crystal; symmetry; theory; C12 [GPa]
NASICON-type BaZr4(PO4)6; -; ML-DFT-r2SCAN; 22
triclinic ordered Ba1.75Ca0.25GaWO6; #2; ML-r2SCAN+U; 106
hexagonal LiY3SiTe7; #173; ML-DFT-r2SCAN; 21
monoclinic AuCoP2; #15; ML-r2SCAN+rVV10; 81
VZn4Cu2Si2; P6/mmm; ML-DFT-r2SCAN; 88
Sc7Al3In2Pt2; I4/mmm; ML-DFT-r2SCAN; 60
hexagonal SmPdMg; #189; ML-DFT-r2SCAN; 60
orthorhombic Sr2Cu3P3; #71; ML-DFT-r2SCAN; 42
CaNi2O(PO4)2; Pnma; ML-r2SCAN+U and HSE06; 56
orthorhombic CaZn5; #63; ML-DFT-r2SCAN; 44
tetragonal Ti4NiGe; #131; ML-DFT-r2SCAN; 92
orthorhombic TmMnAg4; #63; ML-DFT-r2SCAN; 73
monoclinic Zn2AlCr3Te8; #11; ML-r2SCAN+rVV10; 35
orthorhombic Sc2MnPt9; #44; ML-DFT-r2SCAN; 171
monoclinic Sc2Rh3Ir3B4; #10; ML-DFT-r2SCAN; 151
tetragonal RuGa3; #139; ML-DFT-r2SCAN; 106
La2O3; P-421c; ML-DFT-r2SCAN; 87
hexagonal Co7Si4; #187; ML-DFT-r2SCAN; 171
Mn3GaO4; I-42m; ML-DFT-r2SCAN; 114
tetragonal ordered SrIrSn0.5Si0.5; #99; ML-DFT-r2SCAN; 44
tetragonal LiNb9Ag2O17; #119; ML-DFT-r2SCAN; 125
Cr2NiRh9; P4/mmm; ML-DFT-r2SCAN; 173
monoclinic CuAsSe3; #15; ML-r2SCAN+rVV10; 19
tetragonal La2Cu3Al4Bi; #115; ML-DFT-r2SCAN; 42